Hi all, just a reminder that the ML-estimated shear modulus of LiGd2Si2 is 50 GPa.

Hi all, just a reminder that the ML-estimated shear modulus of Ba2C (Pnma, no. 62) is 9.9 GPa.